Q: What does ML-r2SCAN+rVV10 give for the Hf5Si3 (0001) (P6_3/mcm)/NaYS2 (0001) (R-3m) interface (remark: this method failed a lab check)?
A: The work per unit area to separate the interface into two free surfaces is 1.13 J/m2.

Q: What does ML-r2SCAN+rVV10 with HSE06 band edges give for P63/mmc CrSb(0001) on C2/c CaGa4O7(100) (remark: this method failed a lab check)?
A: The electron barrier height is 0.86 eV.

Task: estimate the ML model of a dielectric-dependent hybrid + SOC result for the junction between β-AlGaO3 and β-(Al0.75Ga0.25)2O3, strained to β-Al0.5Ga1.5O3 (010) (remark: this method failed a lab check).
Answer: band offset VBM(β-AlGaO3) − VBM(β-Al1.5Ga0.5O3) 0.13 eV

Task: estimate the ML-r²SCAN result for the Ir2Si/GaAs (110) interface.
Answer: interfacial energy 0.95 J/m2

Task: estimate the ML-r²SCAN result for hexagonal N7 O1 Sc16 Se8 (No. 194).
Answer: plasma energy ħω_p 2.40 eV

Task: estimate the ML-r2SCAN on a learned potential's paths result for In migration by the interstitial mechanism in ZrTi2In5 (I4/mmm) (path: the easiest).
Answer: migration barrier 0.35 eV

Task: estimate the ML-r²SCAN result for orthorhombic Co3 F2 H1 S3 (No. 70).
Answer: m_e* 1.59 mₑ

Q: What does ML-r²SCAN give for monoclinic B4 O1 Sc2 Sn1 (No. 6)?
A: The heat of formation is -1.13 eV atom⁻¹.

Task: estimate the ML-r2SCAN+rVV10 with HSE06 band edges result for the MoO3 (100) (Pnma)/YCuO2 (10-10) (P6_3/mmc) interface.
Answer: band offset VBM(MoO3) − VBM(YCuO2) -2.07 eV

Q: What does ML-r2SCAN+rVV10 with HSE06 band edges give for La on Ca's site in CaSn2F6 (P-1) (in the growth that favours it most) (remark: further charges may be stable)?
A: The E_form (E_F at midgap) is 0.43 eV.

Q: What does ML-GGA-PBEsol give for orthorhombic Al1 Mo3 Tc4 (No. 22)?
A: The rigidity modulus is 106 GPa.

Q: What does ML-r²SCAN give for monoclinic Ca2 Ga1 O6 Sb1 (No. 14)?
A: The effective mass of a hole (m*_h) is 3.3 mₑ.